Approximate values from a learned model for real and hypothetical materials (not first-principles results):

Calculations on copper-yttrium-zirconium metallic glass (35 at.% Cu, 33 at.% Y and 32 at.% Zr) with ML-r²SCAN (remark: a learned potential made the glass) yield a formation energy E_f of -0.02 eV atom⁻¹.

Calculations on iron-cobalt-scandium metallic glass (71 at.% Fe, 17 at.% Co and 12 at.% Sc) with ML-r²SCAN (remark: a learned potential made the glass) yield a formation energy E_f of 0.04 eV atom⁻¹.

With ML-r²SCAN+rVV10, we obtain for a-Mg27.2In12.9Ge4.5O55.5 (remark: a learned potential made the glass) a formation energy E_f of -2.37 eV atom⁻¹.

Calculations on cobalt-zirconium-hafnium-titanium metallic glass (39 at.% Co, 21 at.% Zr, 21 at.% Hf and 19 at.% Ti) with ML-r²SCAN (remark: a learned potential made the glass) yield a formation energy E_f of -0.11 eV atom⁻¹.

Calculations on a-Si25.5Sn9O59N6.6 with ML-r²SCAN+rVV10 (remark: a learned potential made the glass) yield a formation energy E_f of -2.43 eV atom⁻¹.

With ML-r²SCAN, we obtain for amorphous Mg37B53Al10 (remark: a learned potential made the glass) a formation energy E_f of -0.11 eV atom⁻¹.

Calculations on a-Si23.7Zn10.7P1.5Mg1.1O63 with ML-r²SCAN+rVV10 (remark: a learned potential made the glass) yield a formation energy E_f of -2.62 eV atom⁻¹.

Calculations on amorphous C67H17B16 at 1.439 g/cm³ with ML-r²SCAN+rVV10 (remark: a learned potential made the glass) yield a formation energy E_f of 0.35 eV atom⁻¹.

With ML-r²SCAN+rVV10, we obtain for a-B24.4La11.4Si1.6Ti2O60.7 (remark: a learned potential made the glass) a formation energy E_f of -3.01 eV atom⁻¹.

With ML-r²SCAN+rVV10, we obtain for amorphous yttrium-silicon-tellurium (35 at.% Y, 15 at.% Si and 50 at.% Te) (remark: a learned potential made the glass) a formation energy E_f of -0.92 eV atom⁻¹.

With ML-r²SCAN, we obtain for amorphous Zr78Nb9Si13 (remark: a learned potential made the glass) a formation energy E_f of -0.14 eV atom⁻¹.

With ML-r²SCAN+rVV10, we obtain for amorphous Zn77Ta18P5 oxide (remark: a learned potential made the glass) a formation energy E_f of -2.05 eV atom⁻¹.

With ML-r²SCAN+rVV10, we obtain for zirconium metallic glass (3.464 g/cm3) (remark: a learned potential made the glass) a formation energy E_f of 0.28 eV atom⁻¹.

With ML-r²SCAN+rVV10, we obtain for a-Si26Y10.4P3.6O27N33 (remark: a learned potential made the glass) a formation energy E_f of -2.09 eV atom⁻¹.

Calculations on iron-molybdenum-silicon metallic glass (64 at.% Fe, 14 at.% Mo and 22 at.% Si) with ML-r²SCAN (remark: a learned potential made the glass) yield a formation energy E_f of -0.01 eV atom⁻¹.

With ML-r²SCAN+rVV10, we obtain for amorphous indium-selenium (28 at.% In and 72 at.% Se) (remark: a learned potential made the glass) a formation energy E_f of -0.37 eV atom⁻¹.

Calculations on a-NbInSnWO$_x$ (Nb:In:Sn:W = 38:27:25:10) with ML-r²SCAN+rVV10 (remark: a learned potential made the glass) yield a formation energy E_f of -2.29 eV atom⁻¹.

Calculations on amorphous Zr82Ti15Hf3 oxide with ML-r²SCAN+rVV10 (remark: a learned potential made the glass) yield a formation energy E_f of -3.63 eV atom⁻¹.

Calculations on a-Hf12.8Si8.9Al8.9La5O64.3 with ML-r²SCAN+rVV10 (remark: a learned potential made the glass) yield a formation energy E_f of -3.43 eV atom⁻¹.

With ML-r²SCAN+rVV10, we obtain for amorphous hafnium-carbon-hydrogen (46 at.% Hf, 26 at.% C and 28 at.% H, 2.448 g/cm3) (remark: a learned potential made the glass) a formation energy E_f of -0.52 eV atom⁻¹.

Calculations on a-P17.5Si12.9Ba2.6O57N10.1 with ML-r²SCAN+rVV10 (remark: a learned potential made the glass) yield a formation energy E_f of -2.41 eV atom⁻¹.

With ML-r²SCAN+rVV10, we obtain for amorphous aluminum-tellurium-sulfur (44 at.% Al, 26 at.% Te and 30 at.% S) (remark: a learned potential made the glass) a formation energy E_f of -0.71 eV atom⁻¹.

With ML-r²SCAN+rVV10, we obtain for a-Ta21.6Ga4Ti2.7Si2.1O69.6 (remark: a learned potential made the glass) a formation energy E_f of -2.93 eV atom⁻¹.

Calculations on a-Si16.2B12.5Y8.1O63.2 with ML-r²SCAN+rVV10 (remark: a learned potential made the glass) yield a formation energy E_f of -3.03 eV atom⁻¹.